Surrogate-model predictions

compound  symmetry  system  theory  remark  result
4H-SiC  -  Al_C-Sn_C pair  surrogate HSE06  -  fixed-charge binding energy for Al_C(+1) + Sn_C(+1) → Al_C–Sn_C(+2) 0.99 eV
α-Al2O3  R-3c  vacancy of O next to interstitial vanadium (V, which isn't a vacancy)  estimated HSE  shallow levels aren't counted  (0/−) defect level above the top of the valence band 6.76 eV
polar orthorhombic HfO2  -  Si occupying one Hf site in the first coordination shell of Ca occupying one Hf site  estimated HSE06  shallow levels aren't counted  thermodynamic charge transition level (0/-2) from the valence band 1.56 eV
α-quartz SiO2  -  P_O-Fe_i pair  ML-predicted HSE06  -  binding energy of the +2 complex 0.4 eV